A fitted model's guesses for real and hypothetical materials.

crystal & symmetry & case & functional & remark & result \\
\hline
CaTiO₃/AgNbO₃, pseudomorphic on SrTiO₃(001) & - & - & an ML model of a dielectric-dependent hybrid+SOC & this method failed a lab check & hole barrier from CaTiO₃ into AgNbO₃ -0.9 eV \\
Ca₂YSnO & P4/mmm, no. 123 & (001) surface & ML-r2SCAN & - & surface energy γ 0.7 J m⁻² \\
Cd2TiGeO6 & P-3m1 & - & ML-r2SCAN & - & electronic part of the relative permittivity (εel) 5.0 \\
Co₃Ag₂S & P4₁32, no. 213 & (111) surface & ML-r2SCAN & - & surface energy γ 1.0 J m⁻² \\
MnInCu₂AgBiTe₅ & P4/nmm, no. 129 & - & ML-r2SCAN+rVV10 & without LO-TO splitting & highest-frequency Γ mode without LO–TO splitting 188 cm⁻¹ \\
cubic CdSe (110)/La₂O₂Te (101) & - & - & ML-r2SCAN+rVV10 with HSE06 band edges & - & hole barrier from CdSe into La₂O₂Te -1.0 eV \\
PdPt₁₂Sn₃ & P4/mmm, no. 123 & - & ML-r2SCAN & - & room-temperature resistivity 48 micro-ohm cm \\
BeHfN2 & I41/amd & Ce on Be's site & ML-r2SCAN with HSE06 band edges & further charges may be stable & (+/0) defect level above the top of the valence band 2.0 eV \\